## ZrMgLi (space group P-62c, no. 190)
ML-r²SCAN results
resistivity at 300 K: 80 μΩ cm

## Ag4Cu3F10 (space group I4/mmm, no. 139)
ML-r²SCAN results
resistivity at 300 K: 56 μΩ cm

## LiRuAl2 (space group Fm-3m, no. 225)
ML-PBEsol results
resistivity at 300 K: 8.7 μΩ cm

## NbHW (space group P-1, no. 2)
ML-r²SCAN results
resistivity at 300 K: 14.3 μΩ cm

## Y3As2S (space group Immm, no. 71)
ML-r²SCAN results
resistivity at 300 K: 17.1 μΩ cm

## Hf4GaP (space group P2_1/m, no. 11)
ML-r²SCAN results
resistivity at 300 K: 46.4 μΩ cm

## Ca15Co16Pd3PtRh5 (space group Amm2)
ML-r²SCAN results
resistivity at 300 K: 44.8 μΩ cm

## ZrScSi2 (space group R-3m, no. 166)
ML-PBEsol+SOC results
resistivity at 300 K: 20.2 μΩ cm

## Ca6RhPt (space group P-31c, no. 163)
ML-r²SCAN results
resistivity at 300 K: 29.4 μΩ cm

## Mg4FeRh5 (space group P-3m1, no. 164)
ML-r²SCAN results
resistivity at 300 K: 8.6 μΩ cm

## KSc4O5 (space group C2/m, no. 12)
ML-r²SCAN results
resistivity at 300 K: 49 μΩ cm

## WCu3As4 (space group P-6m2, no. 187)
ML-PBEsol results
resistivity at 300 K: 26.9 μΩ cm

## CuSiGePd14W2 (space group Amm2, no. 38)
ML-r²SCAN results
resistivity at 300 K: 44.7 μΩ cm

## Ba16BeCu2PtAu4 (space group P4/nmm)
ML-PBEsol results
resistivity at 300 K: 96 μΩ cm

## Mn8Co (space group I4/mmm, no. 139)
ML-PBEsol+SOC results
resistivity at 300 K: 55 μΩ cm

## La5Al9FeRh3 (space group P4/mmm, no. 123)
ML-PBEsol results
resistivity at 300 K: 77 μΩ cm